Estimates for ideal, clean interfaces

[surrogate r2SCAN+rVV10] Pnma HfSi(110) on Fd-3m ZrW2(110): work of separation per unit area = 4.78 J/m²